Estimates for ideal, clean interfaces

ML-predicted r2SCAN+rVV10 run on hexagonal Tb(10-11) on a cubic ZrN(100) substrate finished: work of separation = 2.18 J/m²
ML-predicted r2SCAN+rVV10 run on Im-3m Ir3Ge7(100) on P4/nmm PrOCl(001) (remark: this method failed a lab check: work of separation) finished: work of separation = 0.41 J/m²
ML-predicted r2SCAN+rVV10 run on Fm-3m Co2FeAl(111) on P63/mmc Pt2Si3(0001) finished: work of separation = 5.14 J/m²
ML-predicted r2SCAN+rVV10 run on F-43m ScPdSb(110) on I4/mmm Ca4Sb2O(001) finished: work of separation = 0.94 J/m²
ML-predicted r2SCAN+rVV10 run on tetragonal Y2BiO2(101) on an α-Pt2Si(101) substrate finished: work of separation = 1.47 J/m²
ML-predicted r2SCAN+rVV10 run on P63mc Ru7B3(0001) on P-6m2 ZrTe(11-20) finished: work of separation = 3.5 J/m²
ML-predicted r2SCAN+rVV10 run on cubic Ta3Al2C(100) on a B2 YAg(100) substrate finished: work of separation = 3.45 J/m²
ML-predicted r2SCAN+rVV10 run on cubic BaTe(100) on a rhombohedral NaRhO2(10-14) substrate finished: work of separation = 0.72 J/m²
ML-predicted r2SCAN+rVV10 run on orthorhombic Ti9Se2(010) on a cubic Ca(100) substrate finished: work of separation = 1.52 J/m²
ML-predicted r2SCAN+rVV10 run on P6/mmm YB2(11-20) on Fm-3m SrCl2(110) (remark: this method failed a lab check: work of separation) finished: work of separation = 0.8 J/m²
ML-predicted r2SCAN+rVV10 run on tetragonal Ta2B(001) on a cubic BaO(100) substrate (remark: this method failed a lab check: work of separation) finished: work of separation = 1.39 J/m²
ML-predicted r2SCAN+rVV10 run on orthorhombic VB(010) on a monoclinic Ga2O3(100) substrate (remark: this method failed a lab check: work of separation) finished: work of separation = 2.86 J/m²
ML-predicted r2SCAN+rVV10 run on fcc Rh(110) on a B2 VTc(111) substrate finished: work of separation = 6.06 J/m²
ML-predicted r2SCAN+rVV10 run on Fm-3m Ag(100) on P63/mmc Ti(0001) finished: work of separation = 3.11 J/m²
ML-predicted r2SCAN+rVV10 run on I4/m Hf5Te4(100) on Pm-3n Nb3Ge(100) finished: work of separation = 2.58 J/m²
ML-predicted r2SCAN+rVV10 run on antifluorite Rh2P(100) on a cubic LaCd(111) substrate finished: work of separation = 4.24 J/m²
ML-predicted r2SCAN+rVV10 run on Pm-3m RuAl(111) on P21/m V2O5(001) (remark: this method failed a lab check: work of separation) finished: work of separation = 2.49 J/m²
ML-predicted r2SCAN+rVV10 run on cubic CuI(100) on an orthorhombic Bi2TeO6(110) substrate finished: work of separation = 0.62 J/m²
ML-predicted r2SCAN+rVV10 run on AlB2-type YSi2(10-10) on a tetragonal SnO2(101) substrate (remark: this method failed a lab check: work of separation) finished: work of separation = 2.21 J/m²
ML-predicted r2SCAN+rVV10 run on stannite Cu2CdSnTe4(001) on a hexagonal ZnO(10-10) substrate finished: work of separation = 0.63 J/m²
ML-predicted r2SCAN+rVV10 run on bcc V(100) on a rhombohedral KNdTe2(0001) substrate (remark: this method failed a lab check: work of separation) finished: work of separation = 0.36 J/m²
ML-predicted r2SCAN+rVV10 run on Pm-3m ScPd3(100) on C2/m NbAs2(20-1) finished: work of separation = 2.84 J/m²
ML-predicted r2SCAN+rVV10 run on orthorhombic Co2Si(101) on a fcc Rh(111) substrate finished: work of separation = 5.05 J/m²
ML-predicted r2SCAN+rVV10 run on rhombohedral PdCoO2(01-12) on a hexagonal Ni3N(10-11) substrate finished: work of separation = 2.57 J/m²